ML-r²SCAN predicts that La$_3$As$_2$P [P$\bar{3}$m1] has a formation enthalpy of -1.82 eV per atom.

ML-r2SCAN+rVV10 predicts that PbGeAs2 [I-42d] has a formation enthalpy of 0.06 eV per atom.

ML-r²SCAN predicts that SmMg2Cu9 [P63/mmc] has a formation enthalpy of -0.15 eV per atom.

ML-r2SCAN+rVV10 gives Os$_3$Te$_2$Se$_4$ [Pbca] a formation enthalpy of -0.19 eV per atom.